Rough figures, taken from calculations and perturbed at random

Formula  Space group  Case  Method  Result
BN  F-43m  migration of interstitial Be, zinc-blende, charge +2  approximate r2SCAN  migration barrier (in all three dimensions) 1.98 eV
zinc-blende GaAs  -  +1 state of the interstitial Ti atom, unpaired electrons: 3  approximate r2SCAN  activation energy for migration (in all three dimensions) 2.11 eV
Ni  Fm-3m  interstitial B atom, fcc  approximate r2SCAN  diffusion barrier (in all three dimensions) 1.86 eV